Estimated by a model fitted to DFT

With estimated r2SCAN, we obtain for Ni interstitial [+4] in TiO2 (rutile) an energy barrier for diffusion (excluding formation) of 1.55 eV. Calculations on Bi migration by the vacancy mechanism in Mo [Im-3m] (bcc, on Mo's site, paired with a vacancy of Mo) with ML-estimated r2SCAN yield a rate-limiting migration barrier of 1.78 eV. With ML-estimated r2SCAN, we obtain for vacancy-mediated Se_Ta (V_Ta partner) in TaN (WC-type) a migration energy of 3.56 eV. Calculations on Ti-site Ca with an adjacent Ti vacancy in rock-salt TiC with estimated r2SCAN yield a migration enthalpy of 5.05 eV. Calculations on Ge(i) with charge +4 in bixbyite Sc2O3 with ML-estimated HSE06 yield a migration barrier of 2.13 eV. With estimated HSE06, we obtain for the As_O–V_O complex carrying total charge +3 in tetragonal ZrO2 a migration barrier of 1.86 eV. With ML-estimated r2SCAN, we obtain for interstitially diffusing Be carrying total charge +2 in CdTe (zinc-blende) a kinetic barrier to long-range diffusion of 0.66 eV. With estimated HSE06, we obtain for Cu migration by the interstitial mechanism in Si [Fd-3m] (diamond-cubic, charge +2) a hopping barrier for long-range diffusion of 0.32 eV. Calculations on the Hf interstitial with charge +1 in YOF (rhombohedral) with surrogate r2SCAN yield a migration enthalpy of 1.78 eV. Calculations on palladium hopping via vacancies in Ge [Fd-3m] (diamond-cubic, on Ge's site, paired with a vacancy of Ge, charge -1) with ML-predicted HSE06 yield a diffusion barrier of 0.84 eV. Calculations on Ba on Y moving with a neighbouring V_Y [-4] in Y2O3 [Ia-3] (bixbyite) with ML-r2SCAN yield an activation energy for migration of 2.67 eV. Calculations on the Al interstitial carrying total charge -1 in diamond with ML-predicted r2SCAN yield a diffusion barrier of 3.22 eV. With ML-predicted r2SCAN, we obtain for Sn migration by the interstitial mechanism in YF3 [Pnma] (orthorhombic, charge 0) a migration enthalpy of 0.73 eV. With surrogate HSE06, we obtain for In(C) diffusing via V(C) in charge state 0 in SiC (3C) a hopping barrier for long-range diffusion of 5.89 eV. Calculations on vacancy-mediated Cl_O (V_O partner), q = +3 in hexagonal La2O3 with surrogate r2SCAN yield a migration barrier of 1.28 eV. Calculations on Cr interstitial in charge state +3 in GaAs [F-43m] (zinc-blende) with ML-estimated r2SCAN yield a migration energy of 1.31 eV.